A fitted model's guesses for real and hypothetical materials:

We ran ML-r²SCAN on Ru<sub>6</sub>MoGa (P4/mmm, no. 123) and found that its compression modulus is 286 GPa.
We ran ML-r²SCAN+rVV10 on the (001) facet of MgMo<sub>3</sub>S<sub>4</sub> (P-1, no. 2) and found that its surface energy per unit area is 0.72 J m⁻².